{"compound": "LaCu2 deposited on silicon (100)", "method": "ML-r2SCAN with HSE06 band edges", "remark": "this method failed a lab check", "electron barrier [eV]": 0.2}
{"compound": "Co2Ti3O8", "space_group": "Pmn2_1", "method": "ML-r2SCAN+U and PBEsol+U", "electronic permittivity": 6.5}
{"compound": "ordered In0.875Al0.125P", "space_group": "Pmm2", "method": "ML-r2SCAN+rVV10", "mean linear thermal expansion at 300 K [ppm/K]": 4}
{"compound": "Sr2SnGeSe5", "space_group": "Cmc21", "method": "ML-r2SCAN+rVV10", "bulk modulus [GPa]": 40}
{"compound": "CaNi3Nb", "space_group": "P4mm", "method": "an ML model of the bands' velocities (r2SCAN, with PBEsol's spin-orbit correction)", "plasma energy in r2SCAN [eV]": 3.3}
{"compound": "Sr9Y2Mo5S16O6", "space_group": "P-1", "method": "ML-r2SCAN+rVV10", "formation energy [eV per atom]": -2.2}
{"compound": "praseodymium oxyselenide (01-11) [P-3m1]/carbon (111) [Fd-3m] junction, lattice match 2", "method": "ML-r2SCAN+rVV10 with HSE06 band edges", "remark": "4f levels left out", "valence offset (film less substrate) [eV]": 0.1}
{"compound": "Na2Li(NH2)3", "space_group": "P4_2/m", "method": "ML-DFT-r2SCAN", "remark": "without LO-TO splitting", "highest zone-center phonon frequency [cm⁻¹]": 3536}
{"compound": "ML palladium disulfide in contact with silver (100)", "method": "ML-r2SCAN+rVV10", "unrelaxed work of separation [J/m²]": 0.8}
{"compound": "Lu4N2Se3(110) slab", "space_group": "C2/c", "system": "from the bulk band edges", "method": "ML-DFT-HSE06", "ionization potential [eV]": 5.4}
{"compound": "ZrAl8Fe8NiPt8", "space_group": "Amm2", "method": "ML-DFT-r2SCAN", "plasma frequency [eV]": 3.4}
{"compound": "CoScCrO4", "space_group": "P4_122", "method": "ML-DFT-r2SCAN", "mean electron effective mass [electron masses]": 4}
{"compound": "non-crystalline Sb–Te–S (35 at.% Sb, 49 at.% Te and 16 at.% S)", "method": "ML-r2SCAN+D3", "remark": "a learned potential made the glass", "formation energy [eV/atom]": -0.1}
{"compound": "magnesium iodide (01-11) [P-3m1]/calcium bromide (110) [Pnnm] junction", "method": "ML-r2SCAN+rVV10 with HSE06 band edges", "valence offset (film less substrate) [eV]": 1.2}
{"compound": "BaSnSb2S6", "space_group": "P-31c", "system": "for T = 300 K", "method": "ML-DFT-r2SCAN", "isotopically pure lattice thermal conductivity [W/(m K)]": 1.2}
{"compound": "Sr2AlSbO5", "space_group": "Fmmm", "method": "ML-DFT-HSE06", "predicted band gap [eV]": 3.4}